Estimated by a model fitted to DFT

formula; method; remark; ideal work of separation [J/m2]
orthorhombic Ag2SO4(001) on orthorhombic OsP2(010); ML-predicted r²SCAN+rVV10; -; 1.6
cubic TiCoSb(110) on cubic ZnTe(100); ML-predicted r²SCAN+rVV10; -; 1.5
rhombohedral Cs2O(0001) on trigonal CaZn2P2(0001); ML-predicted r²SCAN+rVV10; -; 0.3
F-43m ScNiBi(110) on P63/mmc K3Sb(10-10); ML-predicted r²SCAN+rVV10; -; 0.6
Pm-3n Nb3Ge(111) on P4/nmm ZrS(001); ML-predicted r²SCAN+rVV10; -; 2
cubic Ag(110) on cubic KH(100); ML-predicted r²SCAN+rVV10; this method failed a lab check: work of separation; 0.7
orthorhombic Pd3S(001) on rhombohedral LaAlO3(11-20); ML-predicted r²SCAN+rVV10; this method failed a lab check: work of separation; 1.5
cubic Nb3Te(110) on cubic TmAu(110); ML-predicted r²SCAN+rVV10; -; 3
cubic MgAg(110) on tetragonal CuAl2(101); ML-predicted r²SCAN+rVV10; -; 2.1
cubic Cu(100) on tetragonal WSi2(101); ML-predicted r²SCAN+rVV10; -; 3.2
hexagonal Re(0001) on tetragonal TiAl(101); ML-predicted r²SCAN+rVV10; -; 5.3
Fm-3m Pt(110) on Pna21 CdP2(100); ML-predicted r²SCAN+rVV10; this method failed a lab check: work of separation; 2.8
Pnnm CrB4(100) on P63/mmc Os(0001); ML-predicted r²SCAN+rVV10; -; 4.9
cubic Co2MnGe(111) on orthorhombic Cu3Al(021); ML-predicted r²SCAN+rVV10; -; 3.8
cubic ScPt(110) on hexagonal Ti2InN(0001); ML-predicted r²SCAN+rVV10; -; 3.6
tetragonal CuPN2(101) on cubic NaF(100); ML-predicted r²SCAN+rVV10; -; 0.5